Machine-learning estimates, not calculations

With ML-estimated HSE06, we obtain for the Ba_Hf-Ca_Hf complex in polar orthorhombic HfO2 (remark: shallow levels aren't counted) a ε(+1/0) above the valence band maximum of 0.74 eV.
Calculations on the Zr_Al-Co_i complex in wurtzite AlN in P63mc with ML-HSE06 yield a binding energy, neutral complex from neutral partners of 1.15 eV.
With ML-estimated HSE06, we obtain for substitutional As on the C sublattice paired with a Na interstitial in 4H-SiC in P63mc a binding energy in the neutral charge state of 0.06 eV.
With surrogate HSE06, we obtain for the Mn_Ga-S_N pair in wurtzite GaN (remark: shallow levels aren't counted) a E_C − ε(+1/0) of 1.98 eV.
Calculations on a nearest-neighbor pair of a Li atom at an interstitial site and Fe on the Al site in α-Al2O3 with ML-predicted HSE06 yield a E_B (neutral) of 4.64 eV.